The following values are all machine-learning estimates of the named functional's results, rather than calculations or measurements. Some random noise has been added.

Q: What is the estimated hybrid DFT (HSE06) complex binding energy (positive means attraction) for neutral pair from neutral constituents for a Fe–Hf defect pair (Fe_i–Hf_i) in wurtzite BeO (P6_3mc, no. 186)? A: 0.0 eV.
Evaluating the energy of segregation (dopant at the optimal interface site minus dopant in the semiconductor) for a single F interstitial at the interface of V on Si (110) (remark: an idealized interface) with estimated DFT (r2SCAN) gives -1.4 eV.
The entry for interstitial Au at the interface that SiGe (001) forms with HfSi (remark: an idealized interface) records the estimated DFT (r2SCAN) segregation energy (energy change on moving the dopant from inside the semiconductor to its most stable interface site) as -2.9 eV.
The interfacial work of separation that estimated r2SCAN+rVV10 assigns to TiAl (101)/HfO₂ (110) (polar orthorhombic hafnia structure) with Mn at a coverage of 0.60 ML between film and substrate (remark: this method failed a lab check: a work of adhesion's change between two substrates) is about 2.07 J m-2.
Estimated DFT (r2SCAN) interface segregation energy (referenced to the dopant inside the semiconductor, negative if the best interface site attracts it) for an interface between Al₂Si₂O₇ and Ge (001) containing one Be atom in place of a host Ge atom (remark: an idealized interface; a learned potential made the glass): about -3.15 eV.
Question: For a Ti_Si-Be_Si pair in diamond cubic Si (Fd-3m), what is the pairing energy for neutral pair from neutral constituents (energy released on pairing) in estimated hybrid DFT (HSE06)? Answer: about 1.54 eV.
For the relaxed separation work (lower of the values for leaving the impurity on the film or on the substrate) of the Pb (001)/YF₃ (001) (β-YF3 structure) stack with 1.1e15 H atoms per square centimetre between the layers (remark: this method failed a lab check: a work of adhesion's change between two substrates), estimated r2SCAN+rVV10 yields about 0.4 J m-2.
We consider the platinum–titanium complex (Pt(Zr)–Ti(i)) in ordered Hf0.5Zr0.5O2 (No. 7, modeled as an ordered alloy), for which the estimated hybrid DFT (HSE06) Eb (energy cost of separating the pair) for neutral pair from neutral constituents is about 6.8 eV.
For a vacant site bordered by two Se and one As in substitutional positions in Si, the vacancy-dopant cluster binding energy (amount by which the neutral cluster lies below all its isolated neutral parts) expected from estimated hybrid DFT (HSE06) is about 7.4 eV.
Note that the estimated DFT (r2SCAN) interface segregation energy (lowest-energy interface site minus semiconductor bulk site) for Sb on a host lattice site at the buried interface of Er₅Si₃-covered Ge (001) (remark: an idealized interface) is -1.1 eV.
Applied to interstitial Al next to interstitial O in HfSiO4 (I41/amd), estimated hybrid DFT (HSE06) gives the binding energy E_b (neutral defects, positive means attraction) as 5.6 eV.
According to estimated DFT (r2SCAN), the segregation energy for an interstitial Mo atom at the Si (001) face beneath a layer of Y₀.₈Sr₀.₂O₁.₄ (remark: an idealized interface; a learned potential made the glass) equals 0.2 eV.
The estimated hybrid DFT (HSE06) Eb (positive if bound) for neutral pair from neutral constituents for a Ba–Sb defect pair (Ba_Sc–Sb_O) in cubic O3Sc2 is 1.9 eV.
At the estimated hybrid DFT (HSE06) level, the binding energy (positive if they attract) (between neutral defects) for a complex of an interstitial Mo atom and As substituting for N in sinoite (Si2N2O) is 0.77 eV.
